Machine-learning estimates:

When rhombohedral Ga2O3(10-11) with a rhombohedral CdCl2(0001) overlayer is calculated with ML-r2SCAN+rVV10 (remark: this method failed a lab check), the work of separation is 0.3 J m-2. We ran ML-r2SCAN+rVV10 on P63/mmc Ti2AlC(0001) on Pnnm RuSb2(010) (remark: this method failed a lab check) and found that its work of separation is 3.2 J m-2. When WZn2O5 [Pnma] is calculated with ML-r²SCAN, the predicted E_gap is 2.9 eV. We ran ML-r2SCAN+U+rVV10 on Mo2SnO8 [P-1] (at 300 K) and found that its phonon thermal conductivity of the isotopically pure crystal is 7 W m⁻¹ K⁻¹. We ran ML-r²SCAN on Pt3Zr2 [Cmcm] and found that its bulk modulus is 186 GPa. We ran ML-r²SCAN on crystalline TaCd on amorphous HfSiO4 with 2 O/nm² between them (remark: a learned potential made the glass) and found that its unrelaxed work of separation is 1.6 J m-2. When tetragonal ZnF2(100) with a cubic NiSi2(111) overlayer is calculated with ML-r2SCAN+rVV10 (remark: this method failed a lab check), the work of separation is 0.9 J m-2. We ran ML-r²SCAN on the In2IrCa5 (112) surface [I4/mcm] and found that its work function φ is 2.7 eV. When the point defect Vac_O in Cs2SeO3 [P-3] is calculated with ML-r2SCAN with HSE06 band edges (remark: further charges may be stable), the acceptor ionization energy (0/-1) is 4.8 eV. We ran ML-r2SCAN+rVV10 on amorphous As64Si26Ga10 oxide (remark: a learned potential made the glass) and found that its formation energy relative to the pure elements is -2.0 eV per atom. We ran an ML model of the study of adsorption in HSE06+D4 (starting from r2SCAN's structures) on the PtMo3 (321) surface [Pm-3n] and found that its O adsorption energy (HSE06+D4) is -1.9 eV. We ran ML-r2SCAN+U on Co6ZnSr3BaF24 [P3] and found that its electron band mass is 47 mₑ. We ran ML-r2SCAN+rVV10 on the V(110)/MoSe2 monolayer junction and found that its unrelaxed work of separation W_sep is 1.8 J m-2. We ran ML-r²SCAN on crystalline Ag3Ni on amorphous ZrO2 with 2 O/nm² between them (remark: a learned potential made the glass) and found that its unrelaxed work of separation is 1.9 J m-2. When Ga2NiO4 [P21/m] is calculated with ML-r2SCAN+U, the predicted E_gap is 2.7 eV. We ran ML-r2SCAN+rVV10 with HSE06 band edges on cubic ThO2(111) deposited on monoclinic Sr2B2O5(001) and found that its VBM of ThO2 relative to Sr2B2O5 is 0.3 eV. We ran ML-r²SCAN on a neutral C vacancy in Y2Zr2C3 [Pmn21] (C-rich) and found that its energy of formation is 1.7 eV. When Al2Fr2GeB2O9 [P1] is calculated with ML-r²SCAN, the hole mass is 9 mₑ. We ran ML-r2SCAN+rVV10, quasi-harmonic to first order on Cd12Nb3TaTe16 [Cm] and found that its mean linear thermal expansion coefficient at room temperature from r2SCAN is 7 ppm/K. When a-B11C56H33 (at.%, 2.226 g/cm3) is calculated with ML-r2SCAN+rVV10 (remark: a learned potential made the glass), the Young's modulus is 258 GPa. When Sr6P3BrCl2 [R-3m] is calculated with ML-HSE, the predicted E_gap is 2.2 eV. We ran ML-r2SCAN+rVV10, averaged at 300 K on PbInF7 [P21/c] and found that its ⟨mh*⟩ is 11 mₑ. When the (001) surface of K2WO4 [Pnma] is calculated with ML-r²SCAN, the VBM depth below vacuum is 6.1 eV. We ran ML-r2SCAN with HSE06 band edges on interstitial Hf in Y4Hf3O12 [P-1] (remark: further charges may be stable) and found that its acceptor ionization energy (0/-1) is 5.5 eV.